Ru$_{2}$Sc$_{3}$Si (space group P4/mmm) was studied in ML-DFT (r2SCAN), where its shear modulus equals 64 GPa.
Within ML-DFT (r2SCAN), Fe$_{2}$BSe$_{4}$ (space group P$\bar{1}$) is found to have a shear modulus of 24.2 GPa.
Within ML-DFT (r2SCAN), SnCdSe$_{3}$ (space group Pnma) is found to have a shear modulus of 17.9 GPa.
Within ML-DFT (r2SCAN), Al$_{2}$Lu$_{3}$Ba$_{3}$B$_{4}$O$_{18}$ (space group R3) is found to have a shear modulus of 55 GPa.
Within ML-r²SCAN+rVV10, Sr$_{6}$Sb$_{2}$TeSe$_{3}$ (space group C2/m) is found to have a shear modulus of 22.8 GPa.
Within ML-r²SCAN+rVV10, HgLiSI (space group Pna2$_{1}$) is found to have a shear modulus of 7.7 GPa.
Within ML-DFT (r2SCAN), Mg$_{3}$Y$_{7}$Ge$_{8}$ (space group P2$_{1}$) is found to have a shear modulus of 50 GPa.
Sr$_{8}$Ba$_{3}$Rb$_{2}$Te$_{12}$ (space group R$\bar{3}$m) was studied in ML-r²SCAN+rVV10, where its shear modulus equals 19.0 GPa.
ZnCaO$_{2}$ (space group Pnma) was studied in ML-DFT (r2SCAN), where its shear modulus equals 58 GPa.
Within ML-DFT (r2SCAN), Ir3Ge7-type molybdenum antimonide is found to have a shear modulus of 51 GPa.
SrCaSi4 (space group I-4m2) was studied in ML-DFT (r2SCAN), where its shear modulus equals 41.6 GPa.
Sc$_{2}$CaSe$_{2}$S$_{2}$ (space group P1) was studied in ML-DFT (r2SCAN), where its shear modulus equals 37.5 GPa.
Within ML-DFT (r2SCAN), Ru$_{4}$Tl$_{4}$O$_{13}$ (space group Pmma) is found to have a shear modulus of 82 GPa.
Zn$_{8}$Cu$_{4}$Al (space group I4/mmm) was studied in ML-DFT (r2SCAN), where its shear modulus equals 50 GPa.
BaB3C2N (space group C2/c) was studied in ML-DFT (r2SCAN), where its shear modulus equals 63 GPa.
Within ML-r²SCAN+U, Cr$_{3}$Mn$_{3}$Te$_{2}$O$_{16}$ (space group P1) is found to have a shear modulus of 78 GPa.